Machine-learning estimates, not calculations

With estimated HSE06, we obtain for the W_Ga-H_i complex in zinc-blende GaAs (space group F-43m) (remark: shallow levels aren't counted) a transition level above valence band (+1/0) of 0.76 eV.
Calculations on an extra, interstitial Mn atom beside a H atom at an interstitial site in monoclinic HfO2 with surrogate HSE06 (remark: shallow levels aren't counted) yield a transition level above valence band (+5/+4) of 1.22 eV.
With estimated HSE06, we obtain for the Y_Ga substitutional defect next to the Ca_Ga substitutional defect in monoclinic Ga2O3 (remark: shallow levels aren't counted) a transition level above valence band (0/-1) of 0.85 eV.
With estimated HSE06, we obtain for the Nb_Ti-S_O pair in rutile TiO2 (remark: shallow levels aren't counted) a position of the +5/+3 level above the VBM of 1.26 eV.
Calculations on P on C's site next to interstitial Cl in 4H-SiC with ML-HSE06 (remark: shallow levels aren't counted) yield a +2/0 thermodynamic level (from VBM) of 1.86 eV.
Calculations on an interstitial Ni atom adjacent to one Nb atom in place of a host Al atom in 2H-AlN with ML-estimated HSE06 (remark: shallow levels aren't counted) yield a transition level above valence band (0/-1) of 5.05 eV.
Calculations on the Be_i-Li_i pair in wurtzite GaN (space group P63mc) with ML-estimated HSE06 (remark: shallow levels aren't counted) yield a thermodynamic charge transition level (+3/+1) from the valence band of 2.88 eV.
Calculations on the Re_Mo-Sc_Mo complex in 2H-MoS2 with ML-predicted HSE06 (remark: shallow levels aren't counted) yield a 0/-1 level, VBM-referenced of 0.16 eV.
Calculations on the complex formed by Be at an interstitial site and vanadium at an interstitial site in bixbyite In₂O₃ with estimated DFT-HSE06 (remark: shallow levels aren't counted) yield a (+/2+) CTL above the VBM of 2.37 eV.
With ML-predicted HSE06, we obtain for the N_O-N_i complex in rutile SnO2 (remark: shallow levels aren't counted) a transition level above valence band (+1/0) of 2.05 eV.
With ML-predicted HSE06, we obtain for a Mn atom at an interstitial site beside Te replacing a Si atom in diamond cubic Si (space group Fd-3m) (remark: shallow levels aren't counted) a transition level above valence band (+2/+1) of 0.3 eV.
Calculations on the nearest-neighbour pair of substitutional B on the Zr site and Nb substituting for Zr in monoclinic ZrO2 (space group P21/c) with ML-HSE06 (remark: shallow levels aren't counted) yield a 0/-1 charge-state transition energy above the VBM of 4.1 eV.
Calculations on Zn on Si's site next to a vacancy of O in α-quartz SiO2 with ML-estimated HSE06 (remark: shallow levels aren't counted) yield a thermodynamic charge transition level (0/-1) from the valence band of 4.09 eV.
Calculations on Zn substituting for Si beside As at a N site in β-Si3N4 (space group P63/m) with estimated HSE06 (remark: shallow levels aren't counted) yield an energy of the -1/-2 transition above the valence band top of 3.17 eV.
With ML-HSE06, we obtain for F on O's site next to Na on La's site in hexagonal La2O3 (remark: shallow levels aren't counted) a E(-1/-3) − E_VBM of 5.21 eV.
With ML-predicted HSE06, we obtain for Si on O's site next to Sr on Zr's site in HfZrO4 (space group Pc) (an ordered alloy) (remark: shallow levels aren't counted) a -2/-3 thermodynamic level (from VBM) of 3.99 eV.